Rough figures, taken from calculations and perturbed at random.

The approximate r2SCAN (VASP, relaxed) functional places the segregation energy relative to the bulk for substitutional P on Ge site 3 (4 Ti, 2 Ge and 1 Si neighbors) in the amorphous Ti₀.₅₀(Si,Ge)0.50 contact film on Si₀.₅Ge₀.₅ (sample 4) at about -1.32 eV.
For the Ge-site As impurity in the amorphous overlayer of the Ti₀.₅₀(Si,Ge)0.50/Si₀.₅Ge₀.₅ contact (wide sample #3, site #17, neighbors Ti ×5, Ge ×1, Si ×3), the segregation energy relative to the bulk at the approximate r2SCAN (VASP, unrelaxed) level of theory is about -1.43 eV.
In this work, the segregation energy relative to the bulk for the Ga-for-Si substitution at plane 3, site 1 (4-fold coordinated by Si) in wide sample 6 of the a-Ti₀.₅₀Si₀.₅₀-on-Si contact at the approximate r2SCAN (VASP, relaxed) level is about -0.68 eV.
Density functional theory with approximate HSE06 with spin–orbit coupling puts the segregation energy relative to the bulk for P for Si in plane 4 (site 6, with 4 Si as neighbours) at a contact of amorphous Ti0.50Si0.50 on Si, wide sample 5 at -0.61 eV.
For sample 24 of the contact of amorphous Ti₀.₅₀Si₀.₅₀ on silicon with Si replaced by In at plane 2, site 4 (4 Si neighbours), approximate HSE06 with spin–orbit coupling gives the segregation energy relative to the bulk as -0.8 eV.
